Machine-learning estimates, not calculations

Calculations on the first-neighbour pair formed by interstitial F and an extra Be atom between lattice sites in germanium with estimated HSE06 yield a binding energy when E_F lies at mid-gap of 1.07 eV.
With estimated HSE06, we obtain for one Sc atom in place of a host Ti atom as a nearest neighbour of a single N atom replacing O in rutile TiO2 (space group P42/mnm) a binding energy of the complex formed via N_O(+5) + Sc_Ti(-1) → N_O–Sc_Ti(+4) of 0.34 eV.
Calculations on yttrium at a hafnium site paired with a potassium interstitial in monoclinic HfO2 with surrogate HSE06 yield a charge-conserving binding energy for Y_Hf(0) + K_i(+1) → Y_Hf–K_i(+1) of 0.18 eV.
Calculations on a Li interstitial beside an Y_Zr substitution in baddeleyite (ZrO2) with ML-estimated HSE06 yield a binding energy, neutral complex from neutral partners of 4.88 eV.